| Crystal | Symmetry | Case | Method | Result |
|---|---|---|---|---|
| La2GeS | R-3m | - | ML-r²SCAN | V/N 28.7 Å³ per atom |
| TlInGa2Te6 | P21/c | at 300 K | ML-r2SCAN+rVV10 | wave-like tunneling share of κL in percent 32.8 |
| K2TeF6 | P31c | - | ML-r²SCAN | hole effective mass along [001] 9.3 m0 |
| HfP2SeO | Ibam | - | ML-r²SCAN | effective longitudinal optical phonon frequency 43.8 meV |
| ZnFe(IrO4)2 | C2/m | - | ML-r2SCAN+U | maximum local magnetic moment 3.79 μB |
| NbS5 | P21/m | - | ML-r2SCAN+rVV10 | interband part of Im ε(ω) at a photon energy of 1.25 eV 3.14 |
| Y5V2O12 | C2/m | - | ML-r²SCAN | vibrational energy at 0 K 66.0 meV per atom |
| La2YScS6 | P21/c | T = 300 K | ML-r²SCAN | cutoff frequency for 50% of the phonon heat transport 40.0 1/cm |